Surrogate-model predictions

| Formula | Space group | Case | Functional | Result |
|---|---|---|---|---|
| TiO2 | I41/amd | Fe on interstitial sites with charge 0, anatase | estimated r2SCAN | activation energy for migration 0.66 eV |
| orthorhombic YF3 | - | Ge atom at an interstitial site carrying total charge +4 | ML-estimated HSE06 | hopping barrier for long-range diffusion 1.93 eV |
| YOF | R-3m | Si interstitial carrying total charge -2, rhombohedral | ML-predicted r2SCAN | hopping barrier for long-range diffusion 1.68 eV |
| C | Fd-3m | 0 state of Au in interstitial configuration, diamond-cubic | ML-predicted r2SCAN | migration barrier 4.65 eV |